Machine-learning estimates, not calculations

1. m-HfO2, Sc_{Hf}–Te_{O} pair: ML-HSE06 hybrid DFT (remark: shallow levels aren't counted) transition level above valence band (+1/-1) 2.36 eV